Surrogate-model predictions

At the ML-predicted r²SCAN+rVV10 level, HoMg(100) with a NiAs(10-10) overlayer shows an ideal work of separation of 3.48 J/m2.
According to ML-predicted r²SCAN+rVV10, NdCd(110) with a Zr3Te(100) overlayer has an ideal work of separation of 2.27 J/m2.
According to ML-predicted r²SCAN+rVV10, Cu(001)/S-terminated Ti2SC(0001) (remark: this method has passed no lab check, and failed one on pairs that react) has an ideal work of separation of 2.07 J/m2.
According to ML-predicted r²SCAN+rVV10, P63/mmc Mg(10-11) on P63/mmc Ti2GaC(0001) has an ideal work of separation of 2.67 J/m2.
At the ML-predicted r²SCAN+rVV10 level, LuN(100) with a ZnO(10-10) overlayer shows an ideal work of separation of 1.58 J/m2.
At the ML-predicted r²SCAN+rVV10 level, Au(001)/Si2N2O(010) (remark: this method failed its lab check) shows an ideal work of separation of 1.34 J/m2.
According to ML-predicted r²SCAN+rVV10, LaZn5(10-10) with a Nb(110) overlayer has an ideal work of separation of 3.06 J/m2.
According to ML-predicted r²SCAN+rVV10, cubic SrZrO3(100) with a PbZrO3(001) overlayer has an ideal work of separation of 2.85 J/m2.
At the ML-predicted r²SCAN+rVV10 level, LaNi2(100) with a Fe(110) overlayer shows an ideal work of separation of 3.23 J/m2.
According to ML-predicted r²SCAN+rVV10, NaBiO3(0001) with a Na2Se(111) overlayer has an ideal work of separation of 0.68 J/m2.
At the ML-predicted r²SCAN+rVV10 level, BaCO3(001) with a SrSb2O6(11-20) overlayer shows an ideal work of separation of 0.55 J/m2.
At the ML-predicted r²SCAN+rVV10 level, cubic C(110) with a DyH2(111) overlayer (remark: this method failed a lab check: work of separation) shows an ideal work of separation of 3.34 J/m2.
According to ML-predicted r²SCAN+rVV10, NdS2(010) with a LaAsTe(001) overlayer has an ideal work of separation of 1.12 J/m2.
According to ML-predicted r²SCAN+rVV10, Sr2Sn(001) with a FeCo(110) overlayer (remark: this method failed a lab check: work of separation) has an ideal work of separation of 1.86 J/m2.
According to ML-predicted r²SCAN+rVV10, AlInP2(112) [zincblende (110)] with a BaTe2(112) overlayer has an ideal work of separation of 0.74 J/m2.
According to ML-predicted r²SCAN+rVV10, CoAl(110) on Ti-ended Ti3SiC2(0001) (312 MAX structure) (remark: this method has passed no lab check, and failed one on pairs that react) has an ideal work of separation of 4.67 J/m2.